Calculated results with some random noise added

Crystal & Symmetry & System & Theory & Remark & Result \\
\hline
polar orthorhombic HfO2 & - & Mg on Hf's site next to N on O's site & approximate HSE06 & the host may rearrange around Mg_Hf–N_O(0); the host may rearrange around Mg_Hf(0) & neutral binding energy 2.52 eV \\
3C-SiC & F-43m & 1NN complex of a vacancy left by a missing Si atom with the B-on-C substitution & approximate HSE06 & B_C–v_Si(+1) can rearrange into a lower defect; B_C–v_Si(0) can rearrange into a lower defect & transition level below conduction band (+1/0) 2.07 eV \\
α-Al2O3 & - & one C atom in place of a host O atom with substitutional Zr on the Al site as its nearest neighbour & approximate HSE06 & - & binding energy (attraction positive) for C_O(+2) + Zr_Al(+1) → C_O–Zr_Al(+3) 0.08 eV \\
wurtzite GaN & - & interstitially diffusing Cu in the +1 charge state & approximate r2SCAN & - & rate-limiting migration barrier (within the (0 0 1) plane) 0.6 eV \\
monoclinic ZrO2 & P21/c & Al on the Zr site next to La in place of one Zr atom & approximate HSE06 & - & binding energy evaluated at mid-gap 0.39 eV \\
AlN & - & interstitial Si atoms, q = +4, wurtzite & approximate r2SCAN & r2SCAN's barrier changed by +0.40 eV from the smaller supercell to the larger, so it may not be converged in the cell's size & kinetic barrier to long-range diffusion (within the (0 0 1) plane) 2.81 eV \\
cubic BN & - & C on B's site next to interstitial H & approximate HSE06 & - & +1/0 thermodynamic level (from VBM) 3.09 eV \\